Estimates for ideal, clean interfaces

Sb<sub>2</sub>Te<sub>3</sub>(0001) grown on Sr<sub>4</sub>P<sub>2</sub>O(101)
functional: ML-r²SCAN+rVV10
W<sub>sep</sub>: 0.63 J/m2

YGe(001) grown on V(111)
functional: ML-r²SCAN+rVV10
W<sub>sep</sub>: 2.93 J/m2

TiGe<sub>2</sub>(010) grown on hexagonal BN(0001)
functional: ML-r²SCAN+rVV10
remark: this method failed a lab check: work of separation
W<sub>sep</sub>: 0.36 J/m2

LaGaO<sub>3</sub>(110) grown on SnWO<sub>4</sub>(010)
functional: ML-r²SCAN+rVV10
W<sub>sep</sub>: 0.93 J/m2

BaSiF<sub>6</sub>(11-20) grown on Pd<sub>3</sub>P<sub>2</sub>S<sub>8</sub>(0001)
functional: ML-r²SCAN+rVV10
W<sub>sep</sub>: 0.12 J/m2

CuAu(101) grown on Hf<sub>2</sub>Si(001)
functional: ML-r²SCAN+rVV10
W<sub>sep</sub>: 3.74 J/m2

FeAl<sub>6</sub>(100) grown on TiRe(110)
functional: ML-r²SCAN+rVV10
W<sub>sep</sub>: 4.07 J/m2

NiB(010) grown on Ru<sub>4</sub>Si<sub>3</sub>(001)
functional: ML-r²SCAN+rVV10
W<sub>sep</sub>: 3.42 J/m2